## triclinic Ag4Hg2Ge3Au2SeS12 in P1, triclinic
ML-r2SCAN meta-GGA results
vibrational free energy (200 K): 1.1 meV/atom